Estimates for ideal, clean interfaces

Fm-3m ScB12(110) on Cmcm Hf3AlN(010)
functional: ML-r2SCAN+rVV10
work of interfacial separation: 5.2 J/m^2